Q: What does ML-r2SCAN give for the (101) facet of orthorhombic CaPd2Al2 (Fddd)?
A: The work function Φ is 3.76 eV.

Task: estimate the ML-r2SCAN result for the a-Al2O3–Zn3Pd interface (remark: a learned potential made the glass).
Answer: rigid work of separation 0.84 J/m2

Q: What does ML-HSE06 give for MgRu2Sn2 (P4/mbm)?
A: The predicted band gap Eg is 0.00 eV.

Task: estimate the ML-r2SCAN result for crystalline NiOs on amorphous Al2O3 (remark: a learned potential made the glass).
Answer: rigid work of separation 1.49 J/m2